NiCoB (Fmmm), (311) surface by ML-PBEsol -> electron work function 5.2 eV
CaYAl₄(110) surface (#216) by ML-r2SCAN -> electron work function 3.9 eV
Pd₃RhTe₆(101̄7) surface (#146) by ML-r2SCAN -> electron work function 4.9 eV
BaLaAl2Ge2 (P-3m1), (0001) surface by ML-r2SCAN -> electron work function 2.1 eV
TaMn₂Ni₁₀Se₅(011) surface (#44) by ML-r2SCAN+rVV10 -> electron work function 4.7 eV
In8Ga (I4/mmm), (110) surface by ML-r2SCAN -> electron work function 4.0 eV
LaPd4Zn (Cmmm), (010) surface by ML-r2SCAN+rVV10 -> electron work function 3.5 eV
Ti₃Ni₃PtAlGe₄(101) surface (#6) by ML-r2SCAN -> electron work function 4.4 eV